Rough figures, taken from calculations and perturbed at random

alpha-Al2O3 (space group R-3c), Si on Al's site next to Ti on Al's site
functional: approximate HSE
(2+/+) double donor level above the valence band: 4.02 eV

monoclinic hafnium dioxide (space group P2$_1$/c), Lu–F complex (Lu$_{\mathrm{Hf}}$–F$_{\mathrm{i}}$)
functional: approximate HSE
remark: Lu_Hf–F_i(+1) can rearrange into a lower defect; the host may rearrange around Lu_Hf–F_i(+1); a lower state of Lu_Hf–F_i(+1) may be missing; Lu_Hf–F_i(0) can rearrange into a lower defect; the host may rearrange around Lu_Hf–F_i(0); Lu_Hf–F_i can rearrange into a lower defect
(+/0) donor level above the valence band: -0.02 eV

wurtzite GaN (space group P63mc), Ca on Ga's site next to Li on Ga's site
functional: approximate HSE
(2-/3-) triple acceptor level above the valence band: 1.96 eV